| formula | symmetry | theory | n(0) |
|---|---|---|---|
| In2FeBiO6 | R3 | ML-r2SCAN+U shifted to the HSE06 gap | 2.27 |
| Cs2Ba2YbI5O3 | Pnma, No. 62 | ML-r2SCAN shifted to the HSE06 gap with spin–orbit coupling | 1.89 |
| Cd4B6O12Se | I-43m, No. 217 | ML-r2SCAN shifted to the HSE06 gap | 1.84 |
| Zn2W3O8 | R3m, No. 160 | ML-r2SCAN shifted to the HSE06 gap | 2.43 |
| BiInTeS6 | P-31c, No. 163 | ML-r2SCAN shifted to the HSE06 gap | 3.31 |
| NaNi2H2Si3LaO11 | P-1, No. 2 | ML-r2SCAN+U shifted to the HSE06 gap | 1.72 |
| PbMn2(AsO4)2 | C2/c, No. 15 | ML-r2SCAN+U shifted to the HSE06 gap | 1.94 |
| K2LiAlSb2 | Ibam, No. 72 | ML-r2SCAN+rVV10 shifted to the HSE06 gap | 2.73 |